{"compound": "Ba0.5Sr0.5Hf0.25Ge0.75O3/K0.5Na0.5NbO3 heterostructure, (001) orientation, at the in-plane lattice constant of LaLuO3", "method": "an ML model of a dielectric-dependent hybrid+SOC", "remark": "this method failed a lab check", "conduction-band edge of K0.5Na0.5NbO3 above that of Ba0.5Sr0.5Hf0.25Ge0.75O3 [eV]": -0.52}
{"compound": "BaTiO3/Ba0.5Ca0.5HfO3 heterostructure, (001) orientation, at the in-plane lattice constant of KNbO3", "method": "an ML model of a dielectric-dependent hybrid+SOC", "remark": "this method failed a lab check", "conduction-band edge of Ba0.5Ca0.5HfO3 above that of BaTiO3 [eV]": 2.09}
{"compound": "PbSnO3/AgTaO3 heterostructure, (001) orientation, at the in-plane lattice constant of LaScO3", "method": "an ML model of a dielectric-dependent hybrid+SOC", "remark": "this method failed a lab check", "conduction-band edge of AgTaO3 above that of PbSnO3 [eV]": 0.20}
{"compound": "BiAl0.75Sc0.25O3/YAl0.75Sc0.25O3 on KTaO3(001)", "method": "an ML model of a dielectric-dependent hybrid+SOC", "remark": "this method failed a lab check", "conduction-band edge of YAl0.75Sc0.25O3 above that of BiAl0.75Sc0.25O3 [eV]": 2.86}
{"compound": "La0.5Y0.5Al0.25Sc0.75O3/AgTa0.25Sb0.75O3 heterostructure, (001) orientation, at the in-plane lattice constant of PrScO3", "method": "an ML model of a dielectric-dependent hybrid+SOC", "remark": "this method failed a lab check", "conduction-band edge of AgTa0.25Sb0.75O3 above that of La0.5Y0.5Al0.25Sc0.75O3 [eV]": -3.67}
{"compound": "LaScO3/BaSnO3 heterostructure, (001) orientation, at the in-plane lattice constant of BaHf0.75Ge0.25O3", "method": "an ML model of a dielectric-dependent hybrid+SOC", "remark": "this method failed a lab check", "conduction-band edge of BaSnO3 above that of LaScO3 [eV]": -3.49}
{"compound": "β-Al1.5In0.5O3/β-AlGaO3 on β-Al0.75Ga1.25O3(−201)", "method": "an ML model of a dielectric-dependent hybrid+SOC", "remark": "this method failed a lab check", "conduction-band edge of β-AlGaO3 above that of β-Al1.5In0.5O3 [eV]": -0.07}
{"compound": "BaGeO3/SrZrO3 heterostructure, (001) orientation, at the in-plane lattice constant of La0.5Bi0.5Sc0.5Lu0.5O3", "method": "an ML model of a dielectric-dependent hybrid+SOC", "remark": "this method failed a lab check", "conduction-band edge of SrZrO3 above that of BaGeO3 [eV]": 3.57}
{"compound": "PbSnO3/PbTiO3 heterostructure, (001) orientation, at the in-plane lattice constant of Ba0.5Pb0.5TiO3", "method": "an ML model of a dielectric-dependent hybrid+SOC", "remark": "this method failed a lab check", "conduction-band edge of PbTiO3 above that of PbSnO3 [eV]": -0.16}
{"compound": "KTaO3/Sr0.5Pb0.5SnO3 heterostructure, (001) orientation, at the in-plane lattice constant of PbHf0.75Ti0.25O3", "method": "an ML model of a dielectric-dependent hybrid+SOC", "remark": "this method failed a lab check", "conduction-band edge of Sr0.5Pb0.5SnO3 above that of KTaO3 [eV]": 0.03}
{"compound": "BaTiO3/NaTa0.5Sb0.5O3 heterostructure, (001) orientation, at the in-plane lattice constant of KNb0.5Sb0.5O3", "method": "an ML model of a dielectric-dependent hybrid+SOC", "remark": "this method failed a lab check", "conduction-band edge of NaTa0.5Sb0.5O3 above that of BaTiO3 [eV]": 0.94}
{"compound": "Sr0.5Pb0.5Hf0.5Ti0.5O3/SrZrO3 on KTaO3(001)", "method": "an ML model of a dielectric-dependent hybrid+SOC", "remark": "this method failed a lab check", "conduction-band edge of SrZrO3 above that of Sr0.5Pb0.5Hf0.5Ti0.5O3 [eV]": 1.09}
{"compound": "PbTiO3/LaAl0.5In0.5O3 heterostructure, (001) orientation, at the in-plane lattice constant of Ba0.5Pb0.5TiO3", "method": "an ML model of a dielectric-dependent hybrid+SOC", "remark": "this method failed a lab check", "conduction-band edge of LaAl0.5In0.5O3 above that of PbTiO3 [eV]": 2.72}
{"compound": "β-In0.5Ga1.5O3/β-Al0.25In0.25Ga1.5O3 heterostructure, (010) orientation, at the in-plane lattice constant of β-Al1.5Ga0.5O3", "method": "an ML model of a dielectric-dependent hybrid+SOC", "remark": "this method failed a lab check", "conduction-band edge of β-Al0.25In0.25Ga1.5O3 above that of β-In0.5Ga1.5O3 [eV]": 0.56}
{"compound": "LaGaO3/PbZr0.25Ge0.75O3 heterostructure, (001) orientation, at the in-plane lattice constant of NdGaO3", "method": "an ML model of a dielectric-dependent hybrid+SOC", "remark": "this method failed a lab check", "conduction-band edge of PbZr0.25Ge0.75O3 above that of LaGaO3 [eV]": -1.70}
{"compound": "SrZrO3/Ba0.5Pb0.5TiO3 heterostructure, (001) orientation, at the in-plane lattice constant of PbHfO3", "method": "an ML model of a dielectric-dependent hybrid+SOC", "remark": "this method failed a lab check", "conduction-band edge of Ba0.5Pb0.5TiO3 above that of SrZrO3 [eV]": -2.08}
{"compound": "NaSbO3/CaHfO3 on LSAT(001)", "method": "an ML model of a dielectric-dependent hybrid+SOC", "remark": "this method failed a lab check", "conduction-band edge of CaHfO3 above that of NaSbO3 [eV]": 3.65}
{"compound": "β-Al0.25Ga1.75O3/β-Al0.75In0.5Ga0.75O3 heterostructure, (−201) orientation, at the in-plane lattice constant of β-In0.25Ga1.75O3", "method": "an ML model of a dielectric-dependent hybrid+SOC", "remark": "this method failed a lab check", "conduction-band edge of β-Al0.75In0.5Ga0.75O3 above that of β-Al0.25Ga1.75O3 [eV]": 0.16}
{"compound": "YAl0.5Sc0.5O3/Ba0.5Sr0.5TiO3 heterostructure, (001) orientation, at the in-plane lattice constant of AgTa0.75Nb0.25O3", "method": "an ML model of a dielectric-dependent hybrid+SOC", "remark": "this method failed a lab check", "conduction-band edge of Ba0.5Sr0.5TiO3 above that of YAl0.5Sc0.5O3 [eV]": -3.08}
{"compound": "KTaO3/LaScO3 heterostructure, (001) orientation, at the in-plane lattice constant of CaSnO3", "method": "an ML model of a dielectric-dependent hybrid+SOC", "remark": "this method failed a lab check", "conduction-band edge of LaScO3 above that of KTaO3 [eV]": 2.59}
{"compound": "CaSnO3/SrSnO3 on LSAT(001)", "method": "an ML model of a dielectric-dependent hybrid+SOC", "remark": "this method failed a lab check", "conduction-band edge of SrSnO3 above that of CaSnO3 [eV]": -0.48}
{"compound": "β-In0.25Ga1.75O3/β-Al1.25Ga0.75O3 heterostructure, (−201) orientation, at the in-plane lattice constant of β-Ga2O3", "method": "an ML model of a dielectric-dependent hybrid+SOC", "remark": "this method failed a lab check", "conduction-band edge of β-Al1.25Ga0.75O3 above that of β-In0.25Ga1.75O3 [eV]": 1.06}
{"compound": "KTa0.5Nb0.5O3/PbSnO3 heterostructure, (001) orientation, at the in-plane lattice constant of LaGaO3", "method": "an ML model of a dielectric-dependent hybrid+SOC", "remark": "this method failed a lab check", "conduction-band edge of PbSnO3 above that of KTa0.5Nb0.5O3 [eV]": 0.47}
{"compound": "β-Ga2O3/β-Al0.25In0.5Ga1.25O3 heterostructure, (010) orientation, at the in-plane lattice constant of β-Al0.25Ga1.75O3", "method": "an ML model of a dielectric-dependent hybrid+SOC", "remark": "this method failed a lab check", "conduction-band edge of β-Al0.25In0.5Ga1.25O3 above that of β-Ga2O3 [eV]": -0.34}